Estimates, from a fitted model

Moreover, Ba2GeO4 has an ML-estimated smallest direct gap of 5.70 electronvolts.

Cs2AgBiBr2.2I3.8    ML-estimated direct band gap    2.68 eV